{"compound": "Au(001) on a Ca-ended CaTiO3(010) (orthorhombic perovskite type) substrate", "method": "ML-r²SCAN+rVV10 with HSE06 band edges", "Schottky barrier height for electrons [eV]": 1.90}
{"compound": "InSe monolayer contacted by Mo(110)", "method": "ML-r²SCAN+rVV10 with HSE06 band edges", "remark": "this method failed a lab check", "Schottky barrier height for electrons [eV]": 1.00}
{"compound": "Ca3TeO6(332) slab", "space_group": "No. 206", "method": "ML-DFT (r2SCAN)", "valence band maximum below the vacuum level [eV]": 4.68}
{"compound": "GaSb/In0.8125Al0.1875As0.6875P0.3125 on GaAs(001)", "method": "ML-HSE06+SOC", "remark": "this method failed a lab check", "VBO (GaSb − In0.8125Al0.1875As0.6875P0.3125) [eV]": 1.12}
{"compound": "HgCd2Se2S", "space_group": "Cmc21", "system": "In on Cd's site, in the growth that favours it most", "method": "ML-r²SCAN+rVV10 with HSE06 band edges", "remark": "further charges may be stable", "defect formation enthalpy with the Fermi energy at midgap [eV]": -0.35}
{"compound": "InPtY", "space_group": "No. 62", "method": "ML-DFT (r2SCAN)", "ΔHf [eV/atom]": -1.09}
{"compound": "Pt14MnW", "space_group": "No. 123", "system": "neutral Pt vacancy (VPt), Pt-rich regime", "method": "ML-DFT (r2SCAN)", "formation energy [eV]": 0.75}
{"compound": "MoSi2(001) (I4/mmm) deposited on SrSn(010) (Cmcm)", "method": "ML-r²SCAN+rVV10", "remark": "this method failed a lab check", "ideal work of separation (W_sep) [J/m2]": 1.39}
{"compound": "Li3BO3", "space_group": "No. 14", "method": "ML-r²SCANh", "high-frequency dielectric constant": 2.47}
{"compound": "Ti7V2IrRu6", "space_group": "Amm2", "method": "ML-DFT (r2SCAN)", "bulk modulus [GPa]": 227}
{"compound": "MoZnTeO6", "space_group": "No. 18", "method": "ML-hybrid DFT (HSE06)", "remark": "without LO-TO splitting", "highest optical phonon frequency at Γ [1/cm]": 985}
{"compound": "FeAl3Si2(001) (Pbcn) deposited on K2PtS2(011) (Immm)", "method": "ML-r²SCAN+rVV10", "remark": "this method failed a lab check", "ideal work of separation (W_sep) [J/m2]": 0.96}